Machine-learning estimates, not calculations

We ran ML-estimated r2SCAN on Mnᵢ migration in monoclinic hafnium oxide (net charge 0) and found that its migration barrier is 2.66 eV.
When the N–Ca complex (N_C–Ca_C) in 4H-silicon carbide is calculated with ML-estimated HSE06, the association energy (Ca_C⁻² + N_C⁺¹ → (Ca_C-N_C)⁻¹, > 0 is attractive) is 1.36 eV.